| formula | space group | case | method | result |
|---|---|---|---|---|
| monoclinic Bi2CuInO6 | P2_1/c | - | ML-r2SCAN+rVV10 | predicted bandgap 0.59 eV |
| tetragonal Y2CaAl8 | I-42d | - | ML-DFT-r2SCAN | predicted bandgap 0.00 eV |
| triclinic NiBe2CrO6 | P1 | temp. 300 K | ML-r2SCAN+U | κ_L (isotopically pure) 11.6 W m-1 K-1 |
| orthorhombic La2Gd3Cu5F25 | Fddd | - | ML-DFT-r2SCAN | effective hole mass 25.4 m_e |